ML-r²SCAN+rVV10 gives TlGaSnTe4 (P4/nbm) a compression modulus of 22 GPa.

an ML model of a dielectric-dependent hybrid with spin–orbit coupling predicts that the Pb0.5Ca0.5ZrO3–SrSnO3 heterointerface on a (001) Ba0.5Sr0.5Zr0.75Hf0.25O3 substrate (remark: this method failed a lab check) has a conduction band offset (second layer relative to the first layer) of -1.9 eV.

ML-r²SCAN+rVV10 with HSE06 band edges gives V(Mg) in Cu2 Ge1 Mg1 S1 Te3 (C2) (remark: further charges may be stable) an acceptor ionization energy (0/1-) of 0.0 eV.

ML-DFT-r2SCAN gives the Sn3Pt–ZrO2 interface, interfacial oxygen 4.5 nm⁻² (remark: a learned potential made the glass; this method failed a lab check) a Φm,eff of 4.7 eV.

ML-r²SCAN+rVV10 predicts that amorphous Si59Al29La12 oxide (remark: a learned potential made the glass) has a formation energy of -3.1 eV atom⁻¹.

ML-DFT-r2SCAN predicts that Ca3 O9 Ta2 Zn1(0001) (P-3m1) (from the bulk band edges) has a VBM depth below vacuum of 5.1 eV.

ML-DFT-r2SCAN gives neutral V(B) in Au1 B1 Ni3 (Pm-3m) (in the boron-rich limit) a defect formation energy of 0.9 eV.

ML-r²SCAN+rVV10 predicts that PoIr2RhO2 (R-3m) has an E_form of -0.3 eV atom⁻¹.

ML-DFT-HSE06 predicts that Bi2 Br33 Ca2 Fr5 I2 (P1) has a predicted energy gap of 2.6 eV.

ML-RPBE gives Cu1 Te8 V4(0 0 1) (C2/m) an O adsorption energy (RPBE) of 0.7 eV.

ML-DFT-HSE06 predicts that YTa2Nb3S4O6 (P21/c) has a static dielectric constant of 14.

ML-DFT-r2SCAN gives SiO2–Al2O3–La2O3 glass (84.4 mol% SiO2, 10.4 mol% Al2O3, 5.2 mol% La2O3) (remark: a learned potential made the glass) a formation energy of -3.0 eV atom⁻¹.